ML estimates for possibly hypothetical materials

crystal  space group  theory  remark  highest optical phonon frequency at Γ [cm-1]
BaTl2GeSe4  I-42m  ML-r²SCAN+rVV10  without LO-TO splitting  267